* cubic Zr₃Ni₄Bi₄ in P4̄3m, cubic, H interstitial (Hᵢ), in the growth limit that most favours this defect: ML-r2SCAN with HSE06 band edges (remark: further charges may be stable) formation energy with the Fermi level at midgap 1.10 eV
* Al0.625Ga0.375As0.25Sb0.75/AlSb on InP(110): ML-HSE06 + spin-orbit coupling (remark: this method failed a lab check) ΔEc (AlSb relative to Al₀.₆₂₅Ga₀.₃₇₅As₀.₂₅Sb₀.₇₅) -0.19 eV
* P63/mmc Co(10-10) on F-43m ScPtSb(100): ML-r2SCAN+rVV10 with HSE06 band edges (remark: this method failed a lab check) Schottky barrier Φn 0.90 eV
* tetragonal Ta₃Al in I4/mmm, tetragonal, neutral Ta vacancy defect (VTa), Ta-rich: ML-r2SCAN formation energy 2.44 eV
* Ce4PdO9 in Fmmm, (001) surface: ML-RPBE N adsorption energy (RPBE) 2.41 eV
* CsRbTl2Cl8 in I-4, neutral Cl vacancy, Cl-rich: ML-r2SCAN+rVV10 formation energy 1.58 eV
* tetragonal Al₂SiSe in I4̄2d, tetragonal, Si-on-Se antisite (SiSe): ML-HSE06 (remark: further charges may be stable) trap level Et − Ev (0/-) 0.44 eV
* glassy Ge₁₉.₁Zn₁₂.₄Hf₆O₆₂.₅: ML-r2SCAN+rVV10 (remark: a learned potential made the glass) Young's modulus of elasticity 87 GPa